Neural-network predictions (not first-principles results).

When VN (100) (Fm3̄m) on top of Ca₂SnO₄ (010) (Pbam) is calculated with ML-r2SCAN+rVV10 with HSE06 band edges (remark: this method failed a lab check), the Schottky barrier to the conduction band is 0.8 eV. We ran ML-r2SCAN+rVV10 with HSE06 band edges on P4/mbm YB4(100) on I4/mcm CsN3(110) (remark: this method failed a lab check) and found that its Schottky barrier to the conduction band is 2.3 eV. We ran ML-r2SCAN+rVV10 with HSE06 band edges on P63/mmc Er(0001) on Fm-3m NaCl(100), fit 2 (remark: this method failed a lab check; 4f levels left out) and found that its Schottky barrier to the conduction band is 1.0 eV. When V (100) (Im3̄m) on top of BAs (110) (F4̄3m) is calculated with ML-r2SCAN+rVV10 with HSE06 band edges (remark: this method failed a lab check), the Schottky barrier to the conduction band is 1.2 eV. When P4/mmm MnPt(001) on P63/mmc Na3Sb(0001) is calculated with ML-r2SCAN+rVV10 with HSE06 band edges (remark: this method failed a lab check), the Schottky barrier to the conduction band is -0.2 eV. When NbPd₃ (001) (I4/mmm) on top of SnO (001) (P4/nmm) is calculated with ML-r2SCAN+rVV10 with HSE06 band edges (remark: this method failed a lab check), the Schottky barrier to the conduction band is -0.1 eV. We ran ML-r2SCAN+rVV10 with HSE06 band edges on TiTe₂ (0001) (P3̄m1) on top of RuSi (100) (P2₁3) (remark: this method failed a lab check) and found that its Schottky barrier to the conduction band is 0.5 eV. When Nb₃S₄ (101̄0) (P6₃/m) on top of SiGe (110) (F4̄3m) is calculated with ML-r2SCAN+rVV10 with HSE06 band edges (remark: this method failed a lab check), the Schottky barrier to the conduction band is 0.8 eV. We ran ML-r2SCAN+rVV10 with HSE06 band edges on V₂B₃ (010) (Cmcm) on top of MgGeN₂ (010) (Pna2₁) (remark: this method failed a lab check) and found that its Schottky barrier to the conduction band is 1.6 eV. When LuS (100) (Fm3̄m) on top of C (100) (Fd3̄m) is calculated with ML-r2SCAN+rVV10 with HSE06 band edges (remark: this method failed a lab check), the Schottky barrier to the conduction band is 4.4 eV. When ScSi (001) (Cmcm) on top of BeS (100) (F4̄3m), lattice match 2 is calculated with ML-r2SCAN+rVV10 with HSE06 band edges (remark: this method failed a lab check), the Schottky barrier to the conduction band is 1.6 eV. We ran ML-r2SCAN+rVV10 with HSE06 band edges on Pmmn TaNi3(100) on R3m BaTiO3(11-20) (remark: this method failed a lab check) and found that its Schottky barrier to the conduction band is 0.2 eV.